{"compound": "LiBeP", "space_group": "P63/mmc", "system": "(21-30) surface, from the bulk band edges", "method": "ML-r2SCAN", "ionisation energy [eV]": 4.5}
{"compound": "Co₃AuSc₂", "space_group": "P4/mmm", "method": "ML-PBEsol", "modulus of rigidity [GPa]": 69}
{"compound": "Sc3Mn3Ge2Si", "space_group": "P-62m", "method": "ML-r2SCAN", "enthalpy of formation [eV/atom]": -0.7}
{"compound": "Hf2TiN2", "space_group": "P-62m", "method": "ML-r2SCAN", "estimated bandgap energy [eV]": 0.0}
{"compound": "Si(110) on top of CuBSe₂(101)", "method": "ML-r2SCAN+rVV10 with HSE06 band edges", "hole barrier from Si into CuBSe₂ [eV]": 0.1}
{"compound": "Ga₄Al₂Te₃S₃(025)", "space_group": "Cmc2₁", "method": "ML-r2SCAN+rVV10", "ionisation energy [eV]": 5.5}
{"compound": "Rb₃La₃Te₃H₁₈N₈", "space_group": "Pmmm", "method": "ML-r2SCAN+rVV10", "enthalpy of formation [eV/atom]": -0.8}
{"compound": "IrV3Te8", "space_group": "C2/m", "method": "ML-r2SCAN", "room-temperature resistivity [μΩ cm]": 138}
{"compound": "SrSmNiO₄", "space_group": "I4mm", "method": "ML-HSE06", "remark": "4f levels left out", "estimated bandgap energy [eV]": 0.0}
{"compound": "junction between GaSb₀.₅As₀.₅ and In₀.₈₇₅Al₀.₁₂₅As₀.₁₈₇₅P₀.₈₁₂₅, pseudomorphic on Hg₀.₆₂₅Cd₀.₃₇₅S(001)", "method": "ML-HSE06 + SOC", "remark": "this method failed a lab check", "electron barrier from GaAs₀.₅Sb₀.₅ into In₀.₈₇₅Al₀.₁₂₅As₀.₁₈₇₅P₀.₈₁₂₅ [eV]": -0.1}
{"compound": "AuSn₄(001)/cubic C(110) interface, fit 2", "method": "ML-r2SCAN+rVV10 with HSE06 band edges", "remark": "this method failed a lab check", "barrier height ΦBn [eV]": 4.2}
{"compound": "interface between Rh(111) and ilmenite-structured MgTiO₃(10−14)", "method": "ML-r2SCAN+rVV10 with HSE06 band edges", "barrier height ΦBn [eV]": 1.5}